These calculated values have been blurred a little, so none is exact

According to approximate HSE06, the Y_Zr substitutional defect with Y on the Zr sublattice as its nearest neighbour in Hf0.5Zr0.5O2 in hafnia's polar orthorhombic form, with Hf and Zr in alternate (001) planes (remark: the host may rearrange around Y_Zr–Y_Zr(+1); the host may rearrange around Y_Zr(+1)) has a pair binding energy at total charge +1 of 1.06 eV.